crystal  theory  remark  W_sep [J/m2]
V(110)/Sc2O3(110) (bixbyite structure) interface  ML-r2SCAN+rVV10  this method failed a lab check  2.01
Cu(001) on GaPO4(01−12) (berlinite structure)  ML-r2SCAN+rVV10  this method failed a lab check  0.95